* hexagonal WF₃ (tungsten trifluoride) (P6₃/mmc, #194): ML-r²SCAN and HSE06 Δn 0.067
* Ca2InNbO6 (P21/c): ML-HSE Δn 0.019
* monoclinic Ra₃HgSc₂Ta₂O₁₂ (P2₁/m, #11): ML-r²SCAN, of the electrons alone, at long wavelengths Δn 0.033
* orthorhombic MgCrF₅ (P2₁2₁2₁, #19): ML-HSE Δn 0.012
* LaSeS (Pnma): ML-r²SCAN Δn 0.523
* orthorhombic RbMnO₂ (Cmcm, #63): ML-r²SCAN, of the electrons alone, at long wavelengths Δn 0.447
* rhombohedral Sc₂AlCrO₆ (R3, #146): ML-r²SCAN+U and HSE06 Δn 0.041
* rhombohedral Al₃Si₇Ag₂As₅ (R3̄, #148): ML-HSE Δn 0.076